* orthorhombic LaRh(010)/tetragonal WSi2(001) stack: ML-r²SCAN+rVV10 shortest interatomic distance across the interface 2.35 angstrom
* Fm-3m NaBr(100) on Pnma SrIn2O4(101), fit 4: ML-r²SCAN+rVV10 shortest interatomic distance across the interface 2.27 angstrom
* rhombohedral Ga2O3(0001)/α-SnWO4(010) stack: ML-r²SCAN+rVV10 shortest interatomic distance across the interface 2.12 angstrom
* rhombohedral AgScO2(11-20)/cubic Si(110) stack, coincidence cell 4: ML-r²SCAN+rVV10 shortest interatomic distance across the interface 1.69 angstrom
* orthorhombic Ir2Si(010)/rhombohedral AlF3(01-12) stack: ML-r²SCAN+rVV10 shortest interatomic distance across the interface 1.95 angstrom
* tetragonal GeO2(101)/bcc W(100) stack, coincidence cell 2: ML-r²SCAN+rVV10 shortest interatomic distance across the interface 1.95 angstrom
* fcc Th(111)/hexagonal GaS(0001) stack: ML-r²SCAN+rVV10 shortest interatomic distance across the interface 2.81 angstrom
* tetragonal NbP(001)/rhombohedral B(10-11) stack: ML-r²SCAN+rVV10 shortest interatomic distance across the interface 2.17 angstrom
* Pnma MoGe2(100) on Fm-3m SnTe(111): ML-r²SCAN+rVV10 shortest interatomic distance across the interface 2.73 angstrom
* marcasite-type NiSb2(010)/tetragonal Ba4As2O(001) stack: ML-r²SCAN+rVV10 shortest interatomic distance across the interface 2.62 angstrom
* I-42m Ag2BaGeS4(001) on P-4m2 InGaSb2(100) [zincblende (110)]: ML-r²SCAN+rVV10 shortest interatomic distance across the interface 2.54 angstrom
* hexagonal Ti(10-11)/orthorhombic PtGe(001) stack, coincidence cell 2: ML-r²SCAN+rVV10 shortest interatomic distance across the interface 2.49 angstrom
* fcc Al(100)/orthorhombic Ta3N5(110) stack, coincidence cell 2: ML-r²SCAN+rVV10 shortest interatomic distance across the interface 1.89 angstrom
* CsCl-type NdCd(110)/fcc Rh(111) stack: ML-r²SCAN+rVV10 shortest interatomic distance across the interface 2.65 angstrom
* cubic ZrRu(100)/orthorhombic LaAsTe(101) stack: ML-r²SCAN+rVV10 shortest interatomic distance across the interface 2.58 angstrom
* marcasite-type NiSb2(101)/cubic In2O3(110) stack: ML-r²SCAN+rVV10 shortest interatomic distance across the interface 1.96 angstrom
* fcc Ni(110)/cubic MgAl2O4(100) stack, coincidence cell 2: ML-r²SCAN+rVV10 shortest interatomic distance across the interface 1.88 angstrom
* hexagonal AuSn(10-10)/tetragonal PrSF(001) stack: ML-r²SCAN+rVV10 shortest interatomic distance across the interface 2.68 angstrom
* rhombohedral LaAlO3(01-12)/pyrite-type RuTe2(100) stack: ML-r²SCAN+rVV10 shortest interatomic distance across the interface 2.41 angstrom
* tetragonal Sr3SiO5(101)/rhombohedral KBrO3(11-20) stack: ML-r²SCAN+rVV10 shortest interatomic distance across the interface 2.13 angstrom
* pyroxene-type BiGaO3(100)/hexagonal WSe2(0001) stack: ML-r²SCAN+rVV10 shortest interatomic distance across the interface 3.14 angstrom
* hexagonal MoTe2(0001)/cubic Ni3Ge(110) stack: ML-r²SCAN+rVV10 shortest interatomic distance across the interface 2.46 angstrom
* rhombohedral RbYS2(0001)/tetragonal AlInAs2(100) [zincblende (110)] stack: ML-r²SCAN+rVV10 shortest interatomic distance across the interface 3.54 angstrom
* monoclinic Ta2Te3(20-1)/X1-La2SiO5(10-1) stack: ML-r²SCAN+rVV10 shortest interatomic distance across the interface 2.98 angstrom
* cubic Ti2C(100)/α-MoGe2(100) stack: ML-r²SCAN+rVV10 shortest interatomic distance across the interface 2.15 angstrom
* Pmn21 Cu2ZnSiS4(010) on Pm-3m PrHg(111): ML-r²SCAN+rVV10 shortest interatomic distance across the interface 2.57 angstrom
* hexagonal CdS(11-20)/cubic C(110) stack, coincidence cell 2: ML-r²SCAN+rVV10 shortest interatomic distance across the interface 1.88 angstrom
* wurtzite-derived Zn2PN3(100)/cubic PbTe(100) stack: ML-r²SCAN+rVV10 shortest interatomic distance across the interface 2.51 angstrom
* orthorhombic Ir2Si(001)/hexagonal BaAgP(11-20) stack: ML-r²SCAN+rVV10 shortest interatomic distance across the interface 2.30 angstrom
* cubic InAs(110)/fluorite ThO2(111) stack: ML-r²SCAN+rVV10 shortest interatomic distance across the interface 2.22 angstrom
* cubic Fe(110)/cubic Fe(100) stack: ML-r²SCAN+rVV10 shortest interatomic distance across the interface 2.39 angstrom
* cubic TmMg(100)/chalcopyrite AgAlTe2(101) stack: ML-r²SCAN+rVV10 shortest interatomic distance across the interface 2.82 angstrom